{"compound": "HfO₂ with a largely disordered HfIr metal gate, with 4.5 O/nm² at the interface", "method": "ML-r2SCAN", "remark": "a learned potential made the glass; this method failed a lab check", "WF_eff [eV]": 3.93}
{"compound": "Tl3Ni on amorphous ZrO2", "method": "ML-r2SCAN", "remark": "a learned potential made the glass; this method failed a lab check", "WF_eff [eV]": 3.91}
{"compound": "HfO₂ with a largely disordered RhZr metal gate, with 4.5 O/nm² at the interface", "method": "ML-r2SCAN", "remark": "a learned potential made the glass; this method failed a lab check", "WF_eff [eV]": 3.85}
{"compound": "Al₂O₃ with a HfLa metal gate, with 7 O/nm² at the interface", "method": "ML-r2SCAN", "remark": "a learned potential made the glass; this method failed a lab check", "WF_eff [eV]": 3.12}
{"compound": "SiO₂ with a Be₃Co metal gate", "method": "ML-r2SCAN", "remark": "a learned potential made the glass; this method failed a lab check", "WF_eff [eV]": 3.83}
{"compound": "Ir3Lu on amorphous HfO2 with 4.5 O/nm² between them", "method": "ML-r2SCAN", "remark": "a learned potential made the glass; this method failed a lab check", "WF_eff [eV]": 4.58}
{"compound": "ZrO₂ with a crystalline Ti₃LuN₄ metal gate, with 4.5 O/nm² at the interface", "method": "ML-r2SCAN", "remark": "a learned potential made the glass; this method failed a lab check", "WF_eff [eV]": 4.49}
{"compound": "HfO₂ with a crystalline Hf₃NbC₄ metal gate", "method": "ML-r2SCAN", "remark": "a learned potential made the glass; this method failed a lab check", "WF_eff [eV]": 4.18}